Calculated results with some random noise added

[approximate HSE06] monoclinic HfO2 (space group P21/c), Sr on Hf's site next to interstitial H: Fermi-level-dependent binding energy at mid-gap = 0.83 eV